Q: What does ML-r2SCAN with HSE06's shift give for amorphous Ni74Ge26 oxide (remark: a learned potential made the glass; this method failed a lab check)?
A: The estimated band gap energy by the Tauc method is 3.84 eV.